Surrogate-model predictions

At the ML-predicted HSE06 level, the beryllium-lanthanum pair (Be_Al–La_Al) in wurtzite AlN shows an Eb for Be_Al^0 + La_Al^0 -> (Be_Al-La_Al)^0 (energy released on pairing) of 0.74 eV.
At the ML-estimated HSE06 level, C on La's site next to interstitial Na in hexagonal La2O3 (space group P-3m1) shows an Eb for neutral pair from neutral constituents (energy released on pairing) of 2.66 eV.
At the estimated HSE06 level, molybdenum interstitial migration in ordered zinc blende InGaAs2 (neutral charge state) shows a migration barrier of 0.82 eV.
According to estimated r²SCAN, P migration by the vacancy mechanism in Ti (space group P63/mmc) (hcp, on Ti's site, paired with a vacancy of Ti) has a migration barrier of 1.22 eV.
According to ML-HSE06, Si on O's site next to Ta on Hf's site in monoclinic HfO2 (space group P21/c) has an Eb for Si_O^2- + Ta_Hf^1- -> (Si_O-Ta_Hf)^3- (energy released on pairing) of 0.38 eV.
According to surrogate HSE06, the aluminum-lithium pair (Al_W–Li_W) in 2H-WSe2 (space group P6_3/mmc) has an Eb for Al_W^1- + Li_W^1- -> (Al_W-Li_W)^2- (energy released on pairing) of 0.79 eV.
At the ML-HSE06 level, the rhenium-hydrogen pair (Re_Be–H_i) in wurtzite BeO (space group P6_3mc) (remark: shallow levels aren't counted) shows a trap depth Ec − Et (4+/3+) of 8.24 eV.
According to ML-HSE06, the magnesium-tantalum pair (Mg_Sr–Ta_Ti) in tetragonal SrTiO3 has an Eb for neutral pair from neutral constituents (energy released on pairing) of -0.07 eV.
According to surrogate r²SCAN, gold interstitial migration in zinc blende BN (1- charge state) has a migration barrier of 2.11 eV.
At the ML-r²SCAN level, Cr migration by the interstitial mechanism in GeO2 (space group P42/mnm) (rutile, charge +2) shows a migration barrier of 1.03 eV.
According to ML-estimated HSE06, copper interstitial migration in wurtzite ZnO (2+ charge state) has a migration barrier of 0.65 eV.
According to ML-HSE06, the carbon-oxygen pair (C_O–O_i) in cubic In2O3 has an Eb for neutral pair from neutral constituents (energy released on pairing) of 3.83 eV.
According to ML-HSE06, the vacancy-iron pair (v_Se–Fe_i) in zinc blende ZnSe (space group F-43m) (remark: shallow levels aren't counted) has a trap level Et − Ev (1+/0) of 1.61 eV.
According to estimated HSE06, the arsenic-zirconium pair (As_C–Zr_C) in diamond (C) has an Eb for Fermi energy at the conduction band edge (energy released on pairing) of -0.14 eV.
At the surrogate HSE06 level, the germanium-silicon pair (Ge_Zr–Si_Zr) in monoclinic ZrO2 (space group P2_1/c) shows an Eb for Ge_Zr^2- + Si_Zr^0 -> (Ge_Zr-Si_Zr)^2- (energy released on pairing) of 0.57 eV.
At the ML-predicted HSE06 level, a complex of hydrogen at an interstitial site and vanadium at an interstitial site in Si2N2O (space group Cmc2_1) shows an Eb for H_i^1- + vanadium_i^1- -> (H_i-vanadium_i)^2- (energy released on pairing) of -0.05 eV.
According to surrogate HSE06, B on Hf's site next to a vacancy of O in HfZrO4 (space group Pc) (an ordered alloy) has an Eb for Fermi energy at the conduction band edge (energy released on pairing) of 0.47 eV.
At the surrogate r²SCAN level, vacancy-assisted diffusion of substitutional silicon on arsenic sites in zinc blende AlAs (neutral charge state) shows a migration barrier of 2.54 eV.
At the ML-predicted HSE06 level, Be on Ge's site next to Ga on Ge's site in diamond-cubic Ge (space group Fd-3m) shows an Eb for Be_Ge^2- + Ga_Ge^1- + 2 h⁺ -> (Be_Ge-Ga_Ge)^1- (energy released on pairing) of -0.23 eV.
According to ML-HSE06, the zinc-zirconium pair (Zn_Ga–Zr_Ga) in InGaZnO4 (space group P2/m) (ordered mixed crystal) has an Eb for Zn_Ga^1- + Zr_Ga^1+ -> (Zn_Ga-Zr_Ga)^0 (energy released on pairing) of 0.51 eV.
According to ML-estimated HSE06, the carbon-lithium pair (C_Al–Li_i) in alpha-Al2O3 (space group R-3c) (remark: shallow levels aren't counted) has a trap level Et − Ev (3-/4-) of 7.04 eV.
At the ML-estimated HSE06 level, vacancy-assisted diffusion of substitutional chlorine on arsenic sites in zinc blende GaAs (1- charge state) shows a migration barrier of 2.79 eV.
According to ML-estimated r²SCAN, antimony interstitial migration in tetragonal SnO (3+ charge state) has a migration barrier of 1.07 eV.
According to estimated HSE06, the iron-oxygen pair (Fe_i–O_i) in rock salt MgO (remark: shallow levels aren't counted) has a trap level Et − Ev (2+/1+) of 2.7 eV.
According to estimated HSE06, the phosphorus-vacancy pair (P_Ga–v_O) in β-Ga2O3 (space group C2/m) (remark: shallow levels aren't counted) has a trap level Et − Ev (4+/2+) of 2.3 eV.
According to surrogate r²SCAN, rhenium interstitial migration in 3C-SiC (1+ charge state) has a migration barrier of 2.15 eV.
According to ML-estimated HSE06, a complex of nitrogen at an interstitial site and vanadium at an interstitial site in cubic Y2O3 (space group Ia-3) has an Eb for N_i^1+ + vanadium_i^3+ -> (N_i-vanadium_i)^4+ (energy released on pairing) of -0.56 eV.
According to ML-predicted HSE06, the boron-magnesium pair (B_Si–Mg_Si) in c-Si has an Eb for Fermi energy at the valence band edge (energy released on pairing) of 0.78 eV.
According to ML-predicted HSE06, Ca on Sn's site next to Si on O's site in rutile SnO2 (space group P42/mnm) has an Eb for Fermi energy at mid-gap (energy released on pairing) of 4.7 eV.
According to estimated r²SCAN, vacancy-assisted diffusion of substitutional potassium on cobalt sites in hcp Co has a migration barrier of 1.42 eV.
At the surrogate HSE06 level, the beryllium-chlorine pair (Be_Mo–Cl_i) in 2H-MoS2 (space group P6_3/mmc) (remark: shallow levels aren't counted) shows a trap level Et − Ev (1-/2-) of 0.91 eV.
According to surrogate r²SCAN, cobalt interstitial migration in zinc blende CdTe (1+ charge state) has a migration barrier of 0.5 eV.